trigonal Au4 Ba8 Ti1 [#162] was studied in ML-r2SCAN meta-GGA, where its plasma energy ħω_p equals 1.51 eV.
Within ML-r2SCAN meta-GGA, La6IrGe2 [P-62m] is found to have a plasma energy ħω_p of 1.93 eV.
tetragonal Ag9 Cu2 Nb1 Ni12 [#123] was studied in ML-r2SCAN meta-GGA, where its plasma energy ħω_p equals 3.82 eV.
hexagonal Fe6 Ga1 Pd1 [#187] was studied in ML-r2SCAN meta-GGA, where its plasma energy ħω_p equals 4.78 eV.
Within ML-r2SCAN meta-GGA, Y2Ru5SbB2 [P4/mbm] is found to have a plasma energy ħω_p of 3.31 eV.
trigonal Co6 In1 Ti5 [#164] was studied in ML-r2SCAN meta-GGA, where its plasma energy ħω_p equals 2.50 eV.
tetragonal Ca2 Nb6 Ta3 Te20 [#139] was studied in ML-r²SCAN, from the Fermi surface, where its mean plasma energy ħω_p equals 1.70 eV.
Within ML-r2SCAN meta-GGA, orthorhombic B1 Cu2 La1 Rh2 [#35] is found to have a plasma energy ħω_p of 3.23 eV.
Within ML-r2SCAN meta-GGA, tetragonal Er1 Mo3 [#85] is found to have a plasma energy ħω_p of 3.56 eV.
Within ML-r2SCAN meta-GGA, PdPt2Zn8 [Immm] is found to have a plasma energy ħω_p of 6.20 eV.
Within ML-r2SCAN meta-GGA, monoclinic Au7 Cd16 Na6 [#5] is found to have a plasma energy ħω_p of 4.00 eV.
cubic Fe1 Rh1 Zn1 Zr1 [#216] was studied in ML-r2SCAN meta-GGA, where its plasma energy ħω_p equals 2.90 eV.
orthorhombic In3 Pt2 Sr1 [#63] was studied in ML-r2SCAN meta-GGA, where its plasma energy ħω_p equals 3.85 eV.
Within ML-r2SCAN meta-GGA, Mg2AgZn [Fm-3m] is found to have a plasma energy ħω_p of 8.32 eV.
Within ML-r2SCAN meta-GGA, orthorhombic Ce1 Cu1 Ge1 Ir1 Pt8 [#74] is found to have a plasma energy ħω_p of 3.09 eV.
Within ML-r2SCAN meta-GGA, cubic Ca1 Rh4 Y1 [#216] is found to have a plasma energy ħω_p of 4.60 eV.